SrZn2N2(01-12) surface (space group P-3m1) / ML-r2SCAN+rVV10 / IP: 3.10 eV
Be3OsSeS4 (space group P213) / ML-r2SCAN+rVV10 / lattice contribution to the thermal conductivity at room temperature (directional average, single isotope per element, r2SCAN + BTE): 15.8 W/(m K)
Al0.125Ga0.875As0.375Sb0.625/In0.625Al0.375As0.875Sb0.125 on a (001) InP substrate / ML-HSE06 + SOC (remark: this method failed a lab check) / band offset VBM(first layer) − VBM(second layer): 0.43 eV
monoclinic HfO2(111)/tetragonal GeO2(110) heterostructure / ML-r2SCAN+rVV10 with HSE06 band edges / band offset VBM(film) − VBM(substrate): 0.24 eV
ferric oxyhydroxide (space group R-3m) / ML-HSE06 / optical permittivity ε_opt: 4.47
BeCdSn2As4 (space group I-4) / ML-r2SCAN / static εr: 15.4
VSb2/GaN(0001) stack / ML-r2SCAN / interface energy E_int: 1.38 J/m^2
NbFe (space group P21/m), (010) surface / ML-r2SCAN / WF: 4.40 eV
a-SiSe (atomic ratio Si:Se = 41:59) / ML-HSE06 (remark: a learned potential made the glass) / predicted Eg excluding tail states: 2.78 eV
Y6Sb5 (space group Ibam) / ML-r2SCAN / Drude plasma energy ħΩ_p: 2.09 eV
Li2HgSnTe2S2 (space group Fmm2), neutral Li vacancy, Li-rich / ML-r2SCAN+rVV10 / ΔEf: 2.73 eV
La0.5Bi0.5ScO3/BaTiO3 on a (001) Sr0.5Pb0.5ZrO3 substrate / an ML model of a dielectric-dependent hybrid + SOC (remark: this method failed a lab check) / band offset VBM(first layer) − VBM(second layer): 0.35 eV
calcium borophosphate (space group P3) / ML-r2SCAN / rigidity modulus: 62 GPa
Ba3Mg7Al4 (space group Immm), (031) surface / ML-r2SCAN / E_surf: 0.68 J/m^2
Cu(111)/LiTaO3(11−20) / ML-r2SCAN+rVV10 (remark: this method failed a lab check) / separation work: 1.02 J/m^2
NaTaO3/SrSnO3 on a (001) NaTaO3 substrate / an ML model of a dielectric-dependent hybrid + SOC (remark: this method failed a lab check) / band offset VBM(first layer) − VBM(second layer): 0.28 eV
amorphous SiO2–HfO2 dielectric stack incorporating a layer of Tb–Sn–O with cation fractions of 75% Tb and 25% Sn / ML-r2SCAN (remark: a learned potential made the glass; this method failed a lab check; the HfO2 is largely crystalline) / change in threshold voltage: -0.333 V
Rb2KBi2ScS6(11-20) surface (space group P-3m1) / ML-r2SCAN+rVV10 / IP: 4.73 eV
cubic NiAl(110)/cubic VN(100) stack / ML-r2SCAN+rVV10 (remark: this method failed a lab check) / ideal work of separation (W_sep): 1.73 J/m^2
Ta(110)/MgGa2O4(001) / ML-r2SCAN+rVV10 with HSE06 band edges / n-type Schottky barrier height: 0.85 eV
ordered Hg0.5Cd0.5Se0.5S0.5 (space group R3m), promethium incorporated on the mercury sublattice / ML-r2SCAN+rVV10 with HSE06 band edges (remark: further charges may be stable; 4f levels left out) / E(0/+1) - E_VBM: 0.65 eV
SrY2Se4 (space group I4/mmm) / ML-r2SCAN / effective mass of electrons: 0.38 m₀
amorphous SiO2/HfO2 with a mixed-oxide dipole layer (50% Ho, 50% Ra, 3.6×10¹⁴ cations/cm²) / ML-r2SCAN (remark: a learned potential made the glass; this method failed a lab check; the HfO2 is largely crystalline) / change in threshold voltage: -0.738 V
Fe2MoAl(20-1) surface (space group Cm) / ML-r2SCAN / E_surf: 2.46 J/m^2
orthorhombic strontium hafnate (space group Pnma), vanadium incorporated on the hafnium sublattice / ML-DD-RSH-CAM (remark: further charges may be stable) / E(0/+1) - E_VBM: 2.27 eV
magnesium metagermanate (space group C2/c), nitrogen incorporated on the oxygen sublattice / ML-HSE06 (remark: further charges may be stable) / E(0/+1) - E_VBM: 1.07 eV
ZnSO3·5H2O (space group P1) / ML-r2SCAN+rVV10 / valence-band hole effective mass: 9.2 m₀
Ta2NbMn5 (space group I4/mmm) / ML-r2SCAN / predicted bandgap: 0.00 eV
BaTiO3/Ba0.5Sr0.5Hf0.75Ti0.25O3 on a (001) BaTiO3 substrate / an ML model of a dielectric-dependent hybrid + SOC (remark: this method failed a lab check) / band offset CBM(second layer) − CBM(first layer): 0.86 eV
Ac3SbN2 (space group Pmmn), T = 300 K / ML-r2SCAN / lattice thermal conductivity without isotope scattering: 2.96 W/(m K)
NbTa on amorphous HfSiO4 / ML-r2SCAN (remark: a learned potential made the glass) / work of separation W_sep without relaxation: 2.21 J/m^2
LiAl2Te3I (space group Cm) / ML-r2SCAN+rVV10 / predicted bandgap: 2.12 eV